Machine-learning estimates, not calculations

At the ML-predicted r²SCAN+rVV10 level, cubic LaPt2(111) deposited on orthorhombic Mg2PN3(100) (remark: this method failed a lab check: work of separation) shows a work of separation of 1.78 J/m².

According to ML-predicted r²SCAN+rVV10, orthorhombic CuTe(001) deposited on cubic Li3Sb(111) (remark: this method failed a lab check: work of separation) has a work of separation of 0.55 J/m².

At the ML-predicted r²SCAN+rVV10 level, tetragonal BaTiO3(210) deposited on cubic PbS(110) shows a work of separation of 0.86 J/m².

According to ML-predicted r²SCAN+rVV10, cubic Al(110) deposited on orthorhombic Bi2S3(100) (remark: this method failed a lab check: work of separation) has a work of separation of 0.71 J/m².

According to ML-predicted r²SCAN+rVV10, Na(110) on ZnF2(100) (remark: this method has passed no lab check, and failed one on pairs that react) has a work of separation of 1.13 J/m².

At the ML-predicted r²SCAN+rVV10 level, tetragonal AgInS2(101) deposited on cubic GaSb(100) shows a work of separation of 0.81 J/m².

According to ML-predicted r²SCAN+rVV10, cubic TiIr3(111) deposited on hexagonal SrAg5(11-21) has a work of separation of 2.73 J/m².

According to ML-predicted r²SCAN+rVV10, orthorhombic FeAl6(100) deposited on tetragonal ZrSiS(001) has a work of separation of 0.94 J/m².

At the ML-predicted r²SCAN+rVV10 level, cubic VTc(110) deposited on cubic Pd(110) shows a work of separation of 4.48 J/m².

At the ML-predicted r²SCAN+rVV10 level, P-3m1 Ta2C(01-11) on Pm-3m NbIr3(110) shows a work of separation of 5.55 J/m².

At the ML-predicted r²SCAN+rVV10 level, cubic C(100) deposited on cubic ScAuSn(110) shows a work of separation of 4.16 J/m².

According to ML-predicted r²SCAN+rVV10, Pnnm CuSe2(101) on Fm-3m Ir(100) has a work of separation of 2.89 J/m².

At the ML-predicted r²SCAN+rVV10 level, Fm-3m Au(111) on Im-3m K(111) shows a work of separation of 1.36 J/m².

According to ML-predicted r²SCAN+rVV10, hexagonal WN(0001) deposited on orthorhombic In4Se3(010) (remark: this method failed a lab check: work of separation) has a work of separation of 1.99 J/m².

According to ML-predicted r²SCAN+rVV10, cubic Au(110) deposited on hexagonal MoSe2(0001) (remark: this method failed a lab check: work of separation) has a work of separation of 0.91 J/m².

At the ML-predicted r²SCAN+rVV10 level, hexagonal LaZn5(0001) deposited on orthorhombic BaPd(010) shows a work of separation of 1.59 J/m².

At the ML-predicted r²SCAN+rVV10 level, orthorhombic Pd7Se4(100) deposited on tetragonal Nb5Si3(100) shows a work of separation of 4.15 J/m².

At the ML-predicted r²SCAN+rVV10 level, hexagonal Ti(0001) deposited on cubic Li(100) shows a work of separation of 1.77 J/m².

At the ML-predicted r²SCAN+rVV10 level, trigonal HfS2(0001) deposited on SiC(110) (F-43m) shows a work of separation of 0.44 J/m².

According to ML-predicted r²SCAN+rVV10, cubic LiTl(100) deposited on orthorhombic HfSi(001) has a work of separation of 1.84 J/m².

At the ML-predicted r²SCAN+rVV10 level, cubic VN(100) deposited on rhombohedral Ba3Nb2O8(01-12) (remark: this method failed a lab check: work of separation) shows a work of separation of 0.65 J/m².

At the ML-predicted r²SCAN+rVV10 level, orthorhombic Ti6Ge5(110) deposited on cubic Ag(111) shows a work of separation of 2.33 J/m².

According to ML-predicted r²SCAN+rVV10, TiN(001) on Ca-terminated CaSnO3(010) (remark: this method failed a lab check: a work of adhesion's change between two substrates) has a work of separation of 1.39 J/m².

According to ML-predicted r²SCAN+rVV10, P-3m1 Ag2BaS2(10-11) on P-3m1 SrMg2Sb2(0001) has a work of separation of 0.82 J/m².

According to ML-predicted r²SCAN+rVV10, Sc(0001) on CdF2(111) (remark: this method failed a lab check: a work of adhesion's change between two substrates) has a work of separation of 3.75 J/m².

According to ML-predicted r²SCAN+rVV10, cubic Al(100) deposited on cubic FeCo(110) has a work of separation of 4.07 J/m².

According to ML-predicted r²SCAN+rVV10, Pm-3m TiRe(110) on Pmmn Cu3Sn(021) has a work of separation of 3.51 J/m².

At the ML-predicted r²SCAN+rVV10 level, rhombohedral Bi(01-12) deposited on rhombohedral MoB2(01-12) shows a work of separation of 2.06 J/m².

According to ML-predicted r²SCAN+rVV10, Fm-3m K2PtCl6(111) on R3m InSe(0001) has a work of separation of 0.24 J/m².

At the ML-predicted r²SCAN+rVV10 level, orthorhombic AlTaO4(010) deposited on cubic CsPbF3(110) shows a work of separation of 1.09 J/m².

At the ML-predicted r²SCAN+rVV10 level, tetragonal Pd4S(100) deposited on tetragonal Zr9S2(101) shows a work of separation of 4.71 J/m².

According to ML-predicted r²SCAN+rVV10, cubic ThP(100) deposited on tetragonal Y2BiO2(001) has a work of separation of 1.45 J/m².